Estimated by a model fitted to DFT

We ran ML-predicted r2SCAN+rVV10 on a TiC (100) (Fm-3m)/TbTe (100) (Fm-3m) stack and found that its interface separation energy is 1.3 J/m². When Pm-3m VTc(100) on Imm2 Cu2GeTe3(101) is calculated with ML-predicted r2SCAN+rVV10, the interface separation energy is 3.2 J/m².